- Sb (antimony) (space group R-3m), dilute Ca impurity: ML-r2SCAN+rVV10 solution energy relative to the elemental solute -1.09 eV
- β-Al0.75In0.5Ga0.75O3/β-AlGaO3 on β-Al0.25Ga1.75O3(001): an ML model of a dielectric-dependent hybrid + spin-orbit coupling (remark: this method failed a lab check) hole barrier from β-Al0.75In0.5Ga0.75O3 into β-AlGaO3 0.28 eV
- bcc tungsten, dilute Sn impurity: ML-DFT-r2SCAN solution energy relative to the elemental solute 1.84 eV
- Fm-3m CsF(100) on F-43m BP(100): ML-r2SCAN+rVV10 with HSE06 band edges hole barrier from CsF into BP -1.21 eV
- RbYZnTe3 (space group P4/mmm): ML-r2SCAN and r2SCAN+rVV10 static dielectric constant κ 12.0
- Ca16Si7W2O35 (space group P1): ML-DFT-r2SCAN compression modulus 101 GPa
- glassy zinc titanium oxide (Zn0.71Ti0.29O1.29): ML-r2SCAN+rVV10 (remark: a learned potential made the glass) mass density 5.07 g/cm^3
- TiSi2/AlGaN2 (0001): ML-DFT-r2SCAN interfacial energy σ 0.88 J m-2